## sillenite Bi12GeO20(100) with a fcc Au(111) overlayer
ML-r²SCAN+rVV10 with HSE06 band edges results
remark: this method failed a lab check
electron injection barrier: 1.28 eV

## amorphous silicon aluminum yttrium oxynitride (Si0.88Al0.07Y0.05O1.689N0.167)
ML-HSE06 results
remark: a learned potential made the glass
estimated E_gap (incl. tail states): 5.21 eV

## La-Ag-Au-Ga compound La2AgAu4Ga3 (P-4m2)
ML-r2SCAN results
formation energy: -0.66 eV atom⁻¹

## barium silver oxide Ba3Ag2O2 (Pnma)
ML-r²SCAN+rVV10 results
modulus of rigidity (G): 17.1 GPa